Output of a DFT surrogate for materials that may not exist (not simulated directly)

TiGeO4 (I4_1/a) by ML-r²SCAN, quasi-harmonic to first order → mean linear thermal expansion coefficient at 300 K from r2SCAN 6 ×10⁻⁶ K⁻¹
magnesium germanide (Mg2Ge) (Fm-3m) by ML-r²SCAN → α_V/3 at 300 K 15 ×10⁻⁶ K⁻¹
TiPt2Ge (Fm-3m) by ML-r²SCAN, quasi-harmonic to first order → mean linear thermal expansion coefficient at 300 K from r2SCAN 14 ×10⁻⁶ K⁻¹
ordered GaSb0.5P0.5 (P-4m2) by ML-r²SCAN+rVV10, quasi-harmonic to first order → mean linear thermal expansion coefficient at 300 K from r2SCAN 6 ×10⁻⁶ K⁻¹
Ni12TmYGe8 (R-3m) by ML-r²SCAN, quasi-harmonic to first order → mean linear thermal expansion coefficient at 300 K from r2SCAN 15 ×10⁻⁶ K⁻¹
Ru2Ta2RaO11 (P6_3mc) by ML-r²SCAN → α_V/3 at 300 K 4 ×10⁻⁶ K⁻¹
Ga2Ru3Ti (P4/mmm) by ML-r²SCAN → α_V/3 at 300 K 8 ×10⁻⁶ K⁻¹
VTi2O4 (P4_322) by ML-r²SCAN+U → α_V/3 at 300 K 6 ×10⁻⁶ K⁻¹
SbN2Te2 (C2/m) by ML-r²SCAN → α_V/3 at 300 K 22 ×10⁻⁶ K⁻¹
MnCoRu (P3m1) by ML-r²SCAN, quasi-harmonic to first order → mean linear thermal expansion coefficient at 300 K from r2SCAN 11 ×10⁻⁶ K⁻¹
Co13C2 (R-3m) by ML-r²SCAN → α_V/3 at 300 K 11 ×10⁻⁶ K⁻¹
BWO4 (P2/c) by ML-r²SCAN+U → α_V/3 at 300 K 4 ×10⁻⁶ K⁻¹
GaNbTiGe (F-43m) by ML-r²SCAN, quasi-harmonic to first order → mean linear thermal expansion coefficient at 300 K from r2SCAN 10 ×10⁻⁶ K⁻¹
PdGePTe (Pca2_1) by ML-r²SCAN+rVV10, quasi-harmonic to first order → mean linear thermal expansion coefficient at 300 K from r2SCAN 9 ×10⁻⁶ K⁻¹
InC5N6 (C2/m) by ML-r²SCAN, quasi-harmonic to first order → mean linear thermal expansion coefficient at 300 K from r2SCAN 19 ×10⁻⁶ K⁻¹
Ga8AlHf3 (P6/mmm) by ML-r²SCAN, quasi-harmonic to first order → mean linear thermal expansion coefficient at 300 K from r2SCAN 14 ×10⁻⁶ K⁻¹
BeZn3O4 (R3m) by ML-r²SCAN+rVV10, quasi-harmonic to first order → mean linear thermal expansion coefficient at 300 K from r2SCAN 4 ×10⁻⁶ K⁻¹
YNb2Ti (Pc) by ML-r²SCAN, quasi-harmonic to first order → mean linear thermal expansion coefficient at 300 K from r2SCAN 8 ×10⁻⁶ K⁻¹
KTeO4 (P2_1/c) by ML-r²SCAN, quasi-harmonic to first order → mean linear thermal expansion coefficient at 300 K from r2SCAN 18 ×10⁻⁶ K⁻¹
HfZrMo4 (F-43m) by ML-r²SCAN → α_V/3 at 300 K 5 ×10⁻⁶ K⁻¹
Ga9Ni3Gd (R32) by ML-r²SCAN, quasi-harmonic to first order → mean linear thermal expansion coefficient at 300 K from r2SCAN 13 ×10⁻⁶ K⁻¹
Au3Y2Sb (Pmm2) by ML-r²SCAN+rVV10, quasi-harmonic to first order → mean linear thermal expansion coefficient at 300 K from r2SCAN 13 ×10⁻⁶ K⁻¹
titanium monosilicide (TiSi) (Pnma) by ML-r²SCAN → α_V/3 at 300 K 8 ×10⁻⁶ K⁻¹
Rh3S4 (R-3m) by ML-r²SCAN+rVV10 → α_V/3 at 300 K 9 ×10⁻⁶ K⁻¹
Al7Ga4La3 (C2/m) by ML-r²SCAN, quasi-harmonic to first order → mean linear thermal expansion coefficient at 300 K from r2SCAN 14 ×10⁻⁶ K⁻¹
Mg4Ca2Sr3Ge2O13 (Pnnm) by ML-r²SCAN, quasi-harmonic to first order → mean linear thermal expansion coefficient at 300 K from r2SCAN 11 ×10⁻⁶ K⁻¹
Cr4CdSe8 (F-43m) by ML-r²SCAN, quasi-harmonic to first order → mean linear thermal expansion coefficient at 300 K from r2SCAN 11 ×10⁻⁶ K⁻¹
CrC2 (Pmmn) by ML-r²SCAN → α_V/3 at 300 K 5 ×10⁻⁶ K⁻¹
Mo13UP9 (P-6m2) by ML-r²SCAN, quasi-harmonic to first order → mean linear thermal expansion coefficient at 300 K from r2SCAN 7 ×10⁻⁶ K⁻¹
Fe16Zr6Si7 (Fm-3m) by ML-r²SCAN, quasi-harmonic to first order → mean linear thermal expansion coefficient at 300 K from r2SCAN 8 ×10⁻⁶ K⁻¹
nickel monosilicide (NiSi) (Pnma) by ML-r²SCAN → α_V/3 at 300 K 10 ×10⁻⁶ K⁻¹
half-Heusler PdTiSb by ML-r²SCAN, quasi-harmonic to first order → mean linear thermal expansion coefficient at 300 K from r2SCAN 10 ×10⁻⁶ K⁻¹